A fitted model's guesses for known or invented materials (not first-principles results):

Within ML-r2SCAN+rVV10, Al1 In3 Sb4 (102) in I-42m is found to have an E_vac − E_VBM of 4.9 eV.

Within ML-r²SCAN, a neutral oxygen-site vacancy in Ir1 O12 Sc6 in R-3 (O-rich conditions) is found to have a ΔE_f of 2.6 eV.

melt-quenched amorphous Sb0.62Te0.25Si0.09Ge0.04 was studied in ML-r2SCAN+rVV10 (remark: a learned potential made the glass), where its Young's modulus of elasticity equals 28 GPa.

Within an ML model of a dielectric-dependent hybrid + spin-orbit coupling, a Sr0.5Pb0.5HfO3/PbTiO3 heterostructure on a (001) SrZrO3 substrate (remark: this method failed a lab check) is found to have a valence band offset of the first layer with respect to the second layer of -0.3 eV.

Within ML-r2SCAN+rVV10, As9 Cd1 Sc7 Se7 in P4_2/mcm (remark: without LO-TO splitting) is found to have a highest phonon wavenumber at q = 0 (without LO–TO splitting) of 290 cm⁻¹.

Within ML-r²SCAN, Nb and Ti on each other's sites in Ti7NbO8 in Fm-3m (charge: 0) is found to have a formation energy of a pair of neighbouring anti-site defects of 0.3 eV.

zircon-type terbium(III) arsenate was studied in ML-r²SCAN, where its optical dielectric constant equals 3.3.

K2NiF4-type potassium tetrafluoromanganate(II) was studied in ML-r2SCAN+U, where its formation enthalpy equals -3.0 eV/atom.

the In3Ir/a-HfO2 interface was studied in ML-r²SCAN (remark: a learned potential made the glass), where its unrelaxed work of separation equals 0.5 J/m2.

Within ML-r2SCAN with HSE06 band edges, RhSb deposited on c-BN (001) (remark: this method failed a lab check) is found to have an E_c − E_F at the interface of 3.5 eV.

Within ML-r²SCAN, O8 Sn1 Ta2 Zn2 in P2_12_12 is found to have a static dielectric constant ε_0 of 38.

Within ML-r2SCAN+rVV10, Ba1 N1 Na1 Nb1 O5 Sb1 in P4mm is found to have a formation enthalpy of -2.2 eV/atom.